Estimates only: a machine-learned model predicted what each named method would give, and no value below is a calculation or measurement. Some random noise has been added.

This section concerns the Hf_i defect placed at the VRh-on-Ge(001) interface (remark: an idealized interface), whose dopant segregation energy (best interface site relative to the semiconductor interior, negative if the interface is preferred) in ML-predicted r2SCAN is -3.4 eV.
The ML-predicted r2SCAN prediction for the dopant segregation energy of the amorphous Si0.7Ge0.3O2/Si(001) interface with a substitutional As atom (remark: an idealized interface; a learned potential made the glass) is -0.6 eV.
For interstitial C at the plane of contact between Tl (hcp) and Ge(110) (remark: an idealized interface), the ML-predicted r2SCAN segregation energy (final minus initial energy as the dopant leaves the semiconductor interior for the best interface site) is -1.4 eV.
Question: For the C interstitial at the interface that Si(001) forms with amorphous Zr0.7La0.3O1.85 (remark: an idealized interface; a learned potential made the glass), what is the interfacial segregation energy (energy at the preferred interface site, taking the semiconductor interior as zero) in ML-predicted r2SCAN? Answer: -0.8 eV.
Density functional theory with ML-predicted r2SCAN puts the impurity-modified work of separation for the Ta(110)/anti-rutile-type Ti2N(111) boundary decorated with O at an areal density of 9.3 nm^-2 (remark: not checked against measurements) at 2.0 J/m².
In this work, the binding energy (cost of moving the two defects far apart, all species neutral) for a single Mo interstitial with the Cr interstitial as its nearest neighbour in zinc-blende ZnTe at the ML-predicted HSE06 level is 2.5 eV.
For one Hf atom in place of a host Si atom and substitutional Co on the Si site on neighbouring sites in Si, the neutral-pair binding energy at the ML-predicted HSE06 level of theory is 1.3 eV.
In the case of interstitial N at the interface that SiGe(110) forms with RhSi (FeSi type) (remark: an idealized interface), the segregation energy (final minus initial energy as the dopant leaves the semiconductor interior for the best interface site) from ML-predicted r2SCAN is about -2.28 eV.
The ML-predicted HSE06 pair stabilization energy (energy saved by combining two neutral defects into a neutral complex) for Fe at a site normally held by Ti directly beside an interstitial C atom in SrTiO3 (I4/mcm) is 2.5 eV.
We report the ML-predicted HSE06 pairing energy (isolated neutral defects minus neutral pair, positive if bound) for B at an interstitial site adjacent to the Al_i defect in GeO2 (P3121) as 0.6 eV.
Entry for Cd(0001) bonded to β-YF3-type YF3(010) with 7.2 atoms/nm² of H in between (remark: this method failed a lab check: a work of adhesion's change between two substrates): ML-predicted r2SCAN+rVV10 interfacial work of separation (both surfaces relaxed, impurity retained by the one that binds it more strongly) = 0.38 J/m2.
With the ML-predicted HSE06 functional, the association energy (energy released on pairing, with all species neutral) for Hf on the Mo sublattice and one Ca atom in place of a host Mo atom on neighbouring sites in monolayer MoS2 works out to 0.6 eV.
For reference, the ML-predicted r2SCAN+rVV10 relaxed separation work for an interface holding B at an areal density of 10.1 nm^-2 between K(110) and Ta-ended TaN(0001) (tungsten carbide structure) (remark: this method has passed no lab check, and failed one on pairs that react) is about 1.2 J/m2.
Within the ML-predicted r2SCAN approximation, the interfacial work of separation (both surfaces relaxed, impurity retained by the one that binds it more strongly) for the Nb(110)/Si-ended La2SiO5(010) (X1 oxyorthosilicate structure) interface with 9.7e14 N atoms per square centimetre (remark: not checked against measurements) takes the value about 0.7 J/m2.
